Calculated results with some random noise added

{"formula": "β-trisilicon tetranitride", "sg": "P6_3/m, #176", "case": "(B_Si–Si_N) defect complex", "xc": "approximate HSE06", "remark": "B_Si–Si_N can rearrange into a lower defect", "binding energy (positive if they attract) (B_Si(0) + Si_N(+2) → B_Si–Si_N(+2)) [eV]": 3.41}
{"formula": "Ge (germanium)", "case": "(S_Ge–Sn_Ge) defect complex", "xc": "approximate HSE06", "binding energy (positive if they attract) (S_Ge(+2) + Sn_Ge(0) → S_Ge–Sn_Ge(+2)) [eV]": 0.59}
{"formula": "molybdenite (molybdenum(IV) sulfide)", "sg": "P6_3/mmc, #194", "case": "(W_Mo–V_Mo) defect complex", "xc": "approximate HSE06", "remark": "W_Mo–v_Mo(-3) may not be converged; v_Mo(-3) may not be converged", "binding energy (positive if they attract) (W_Mo(0) + v_Mo(-3) → W_Mo–v_Mo(-3)) [eV]": 0.67}
{"formula": "HfSiO4", "sg": "I41/amd", "case": "P on Si's site next to P on Si's site", "xc": "approximate HSE06", "remark": "some electrons of P_Si–P_Si(-6) may be the host's own; P_Si–P_Si(-6) may not be converged; the host may rearrange around P_Si–P_Si(-6); some electrons of P_Si(-3) may be the host's own", "binding energy (positive if they attract) (P_Si(-3) + P_Si(-3) → P_Si–P_Si(-6)) [eV]": -0.75}
{"formula": "β-gallia", "sg": "C2/m, #12", "case": "(Ge_Ga–N_O) defect complex", "xc": "approximate HSE06", "binding energy (positive if they attract) (Ge_Ga(+1) + N_O(-1) → Ge_Ga–N_O(0)) [eV]": 0.77}
{"formula": "InP (indium(III) phosphide)", "case": "(N_P–P_In) defect complex", "xc": "approximate HSE06", "binding energy (positive if they attract) (N_P(0) + P_In(+2) → N_P–P_In(+2)) [eV]": -0.02}
{"formula": "wurtzite GaN", "sg": "P63mc", "case": "C on Ga's site next to interstitial H", "xc": "approximate HSE06", "binding energy (positive if they attract) (between neutral defects) [eV]": 4.02}
{"formula": "monoclinic hafnium dioxide", "sg": "P2_1/c, #14", "case": "(C_O–C_O) defect complex", "xc": "approximate HSE06", "remark": "C_O–C_O(+6) may not be converged; a level of C_O–C_O may be missing", "binding energy (positive if they attract) (C_O(+3) + C_O(+3) → C_O–C_O(+6)) [eV]": 2.38}
{"formula": "zinc-blende SiGe", "case": "(Sn_Ge–Sn_Ge) defect complex, ordered alloy", "xc": "approximate HSE06", "remark": "Sn_Ge–Sn_Ge(0) can rearrange into a lower defect; Sn_Ge(0) can rearrange into a lower defect", "binding energy (positive if they attract) (between neutral defects) [eV]": 0.1}
{"formula": "wurtzite AlN", "sg": "P63mc", "case": "Ge on Al's site next to a vacancy of N", "xc": "approximate HSE06", "binding energy (positive if they attract) (Fermi level at mid-gap) [eV]": -0.4}
{"formula": "Cu2O", "sg": "Pn-3m", "case": "Cl on O's site next to Cl on O's site", "xc": "approximate HSE06", "binding energy (positive if they attract) (Cl_O(0) + Cl_O(+1) → Cl_O–Cl_O(+1)) [eV]": 0.92}
{"formula": "InGaZnO4", "sg": "P2/m", "case": "vacancy of O next to interstitial H, an ordered alloy", "xc": "approximate HSE06", "binding energy (positive if they attract) (between neutral defects) [eV]": 1.32}
{"formula": "bixbyite indium sesquioxide", "sg": "Ia-3, #206", "case": "(Sn_In–O_i) defect complex", "xc": "approximate HSE06", "binding energy (positive if they attract) (Sn_In(+1) + O_i(0) → Sn_In–O_i(+1)) [eV]": 0.2}
{"formula": "ZnO (zinc(II) oxide)", "case": "(Cu_Zn–S_O) defect complex", "xc": "approximate HSE06", "remark": "Cu_Zn–S_O(+4) may not be converged; Cu_Zn–S_O can rearrange into a lower defect; the host may rearrange around S_O(+2)", "binding energy (positive if they attract) (Fermi level at the valence band's top) [eV]": 1.44}
{"formula": "alpha-aluminium oxide", "sg": "R-3c, #167", "case": "(Ca_Al–H_i) defect complex", "xc": "approximate HSE06", "binding energy (positive if they attract) (Fermi level at the conduction band's bottom) [eV]": -0.22}
{"formula": "monoclinic ZrO2", "sg": "P21/c", "case": "Hf on Zr's site next to a vacancy of O", "xc": "approximate HSE06", "binding energy (positive if they attract) (between neutral defects) [eV]": 0.48}